# Neural-network predictions

Task: estimate the ML-r2SCAN+rVV10 result for amorphous As19Se61Te20 (remark: a learned potential made the glass).
Answer: Young's modulus 15 GPa

Task: estimate the ML-r2SCAN+rVV10 result for amorphous Al69Ta31 oxynitride with 65% N (remark: a learned potential made the glass).
Answer: Young's modulus 179 GPa

Q: What does ML-r2SCAN+rVV10 give for amorphous Sb45Ca21S34 (remark: a learned potential made the glass)?
A: The Young's modulus is 33 GPa.

Q: What does ML-r2SCAN+rVV10 give for amorphous Si69Co22Cu9 oxide (remark: a learned potential made the glass)?
A: The Young's modulus is 63 GPa.

Q: What does ML-r2SCAN+rVV10 give for amorphous Ge36Sn29Se26Te9 (remark: a learned potential made the glass)?
A: The Young's modulus is 38 GPa.

Q: What does ML-r2SCAN give for amorphous Mg46Ti27Fe16Ni11 (remark: a learned potential made the glass; the modulus is about 15% above a fully relaxed glass's)?
A: The Young's modulus is 65 GPa.

Task: estimate the ML-r2SCAN+rVV10 result for amorphous B44Zr25Ge17Y14 oxide (remark: a learned potential made the glass).
Answer: Young's modulus 83 GPa

Task: estimate the ML-r2SCAN+rVV10 result for amorphous Ta61Nb16Y13Zr10 oxide (remark: a learned potential made the glass).
Answer: Young's modulus 93 GPa